crystal & method & remark & electron barrier [eV] \\
\hline
YS on CdS(0001) & ML-r2SCAN with HSE06 band edges & this method failed a lab check & -0.14 \\
Ge(110)–CoSn$_2$ interface & ML-r2SCAN with HSE06 band edges & this method failed a lab check & 0.64 \\
α-Ga$_2$O$_3$(0001)–Pt$_7$Cu interface & ML-r2SCAN with HSE06 band edges & this method failed a lab check & 1.72 \\
Mo3Ge on 3C-SiC(110) & ML-r2SCAN with HSE06 band edges & this method failed a lab check & 0.53 \\
CuAl on AlGaN2(10-10) & ML-r2SCAN with HSE06 band edges & this method failed a lab check & 1.77 \\
SiGe(110)–VPd$_3$ interface & ML-r2SCAN with HSE06 band edges & this method failed a lab check & 0.77 \\
Hf2Ni on GaAs(001) & ML-r2SCAN with HSE06 band edges & this method failed a lab check & 0.55 \\
V3Pt on CdZnTe2(001) & ML-r2SCAN with HSE06 band edges & this method failed a lab check & 0.93 \\
AlGaN$_2$(0001)–ScIr interface & ML-r2SCAN with HSE06 band edges & this method failed a lab check & 1.30 \\
3C-SiC(110)–La$_2$Sn$_5$ interface & ML-r2SCAN with HSE06 band edges & this method failed a lab check & 0.66 \\
c-BN(001)–SrSi interface & ML-r2SCAN with HSE06 band edges & this method failed a lab check & 2.77 \\
Si(110)–TiRh$_3$ interface, with W segregated at the interface & ML-r2SCAN with HSE06 band edges & this method failed a lab check & 0.63 \\
4H-SiC(000$\bar{1}$)–ScNiSi interface & ML-r2SCAN with HSE06 band edges & this method failed a lab check & 1.31 \\
AlN(0001)–PtGa$_2$ interface & ML-r2SCAN with HSE06 band edges & this method failed a lab check & 2.83 \\
α-Ga$_2$O$_3$(0001)–ScSi interface & ML-r2SCAN with HSE06 band edges & this method failed a lab check & -0.01 \\
c-BN(110)–ReO$_3$ interface & ML-r2SCAN with HSE06 band edges & this method failed a lab check & 4.35 \\
ZnO(0001)–PdTe interface & ML-r2SCAN with HSE06 band edges & this method failed a lab check & -0.45 \\
AlN(000$\bar{1}$)–BaGe interface & ML-r2SCAN with HSE06 band edges & this method failed a lab check & 3.25 \\
β-Ga$_2$O$_3$(100)–YRh$_5$ interface & ML-r2SCAN with HSE06 band edges & this method failed a lab check & 0.33 \\
TiAl on O-terminated diamond(001) & ML-r2SCAN with HSE06 band edges & this method failed a lab check & 3.05 \\
AlGaN$_2$(0001)–ZrTe$_3$ interface & ML-r2SCAN with HSE06 band edges & this method failed a lab check & 1.08 \\
SiGe(100)–Hf$_5$Si$_3$ interface & ML-r2SCAN with HSE06 band edges & this method failed a lab check & 0.54 \\
SiGe(110)–ScRe$_2$ interface & ML-r2SCAN with HSE06 band edges & this method failed a lab check & 0.51 \\
c-BN(110)–PdGe interface & ML-r2SCAN with HSE06 band edges & this method failed a lab check & 2.52 \\
Si(100)–VH$_2$ interface & ML-r2SCAN with HSE06 band edges & this method failed a lab check & 0.39 \\
InAs(110)–ZrW$_2$ interface & ML-r2SCAN with HSE06 band edges & this method failed a lab check & -0.48 \\
diamond(111)–ScSi interface & ML-r2SCAN with HSE06 band edges & this method failed a lab check & 4.07 \\
c-BN(110)–VNi$_2$ interface & ML-r2SCAN with HSE06 band edges & this method failed a lab check & 3.10 \\
Si(111)–NbRh$_3$ interface, with O segregated at the interface & ML-r2SCAN with HSE06 band edges & this method failed a lab check & 0.65 \\
ZnS(110)–V$_3$Pd interface & ML-r2SCAN with HSE06 band edges & this method failed a lab check & 1.19 \\
Ge(110)–Ti$_3$Ga interface & ML-r2SCAN with HSE06 band edges & this method failed a lab check & 0.48 \\
diamond(111)–PdIn interface & ML-r2SCAN with HSE06 band edges & this method failed a lab check & 4.15 \\